Learned estimates of DFT results for materials that may not exist (not calculations)

crystal, symmetry, system, method, remark, result
Al₁₄Si₂₁Sn₅, No. 159, "neutral vacant silicon site (Va_Si), at the Si-rich extreme", ML-DFT (r2SCAN), -, defect formation energy 1.83 eV
Sr₂ZnSb₂, No. 72, vacant strontium site (Va_Sr), ML-hybrid DFT (HSE06), further charges may be stable, E(0/−) - E_VBM 0.00 eV